| Compound | Symmetry | Functional | Static permittivity |
|---|---|---|---|
| RbBe2AsH2 | Cmcm | ML-DFT-r2SCAN | 7.2 |
| orthorhombic MgZnCd2Sn3S7 | Pbcn, no. 60 | ML-r2SCAN and r2SCAN+rVV10 | 17.7 |
| orthorhombic CsErSiS4 | P212121, no. 19 | ML-r2SCAN and r2SCAN+rVV10 | 8.8 |
| NiMnTaO6 | P42nm | ML-r2SCAN+U and HSE06 | 26.5 |
| YNi2InO7 | P4122 | ML-r2SCAN+U and HSE06 | 16.6 |
| tetragonal CsBiTe2 | P-4m2, no. 115 | ML-r2SCAN+rVV10 | 35.7 |
| MgZnP4 | P41 | ML-r2SCANh | 8.9 |
| rhombohedral SrMg3Zr4BN9 | R-3m, no. 166 | ML-DFT-r2SCAN | 53.6 |
| triclinic LaSm2GdSi2O10 | P-1, no. 2 | ML-r2SCAN and PBEsol+U | 15.5 |
| MnO2 | Pn-3m | ML-B3LYP | 16.5 |
| orthorhombic LiBiS2 | Fdd2, no. 43 | ML-r2SCAN+rVV10 | 94 |
| Y2ScTi3N7 | Pnma | ML-DFT-r2SCAN | 100 |
| triclinic C14H18Br2I2N2 | P-1, no. 2 | ML-r2SCAN+rVV10 and HSE06 | 4.39 |
| Cs2Se2 | P21/c | ML-r2SCAN and r2SCAN+rVV10 | 6.7 |
| Tl3AsF6 | R-3m | ML-r2SCAN+U and HSE06 | 19.1 |
| monoclinic MoAsO4 | Cc, no. 9 | ML-DFT-r2SCAN | 13.8 |
| orthorhombic Sr2SnS5 | P21212, no. 18 | ML-DFT-r2SCAN | 12.6 |
| monoclinic C12H15FN2O4 | C2, no. 5 | ML-r2SCAN and r2SCAN+rVV10 | 3.79 |
| monoclinic Bi6NbO8Cl7 | P21/m, no. 11 | ML-DFT-r2SCAN | 52.6 |
| trigonal BaPtWO6 | P312, no. 149 | ML-DFT-r2SCAN | 14.7 |
| monoclinic ZrV2O6 | Cm, no. 8 | ML-r2SCAN+U and HSE06 | 30.0 |
| orthorhombic LiCa3V3Ag2O12 | C2221, no. 20 | ML-DFT-r2SCAN | 11.8 |
| Na2Sn2Se3 | C2/c | ML-r2SCAN and r2SCAN+rVV10 | 22.1 |
| rhombohedral YAuO2 | R-3m, no. 166 | ML-r2SCAN, with HSE06's ε∞ | 10.7 |
| orthorhombic CaB2O4 | Cmcm, no. 63 | ML-DFT-HSE06 | 8.9 |
| monoclinic HfC2O4 | P21/c, no. 14 | ML-r2SCAN+U and HSE06 | 9.5 |
| AgSrVO4 | I-4 | ML-DFT-r2SCAN | 11.4 |
| cubic ordered Al0.25Ga0.75P | P-43m, no. 215 | ML-r2SCANh | 10.5 |
| triclinic ZnFe3O6 | P1, no. 1 | ML-r2SCAN+U and HSE06 | 20.1 |
| monoclinic SnGa4Se7 | Pc, no. 7 | ML-r2SCAN and r2SCAN+rVV10 | 13.6 |
| Ba3SrSc2Ta2O12 | P42/mcm | ML-DFT-r2SCAN | 45.7 |
| Ca2PF | Fd-3m | ML-DFT-r2SCAN | 14.3 |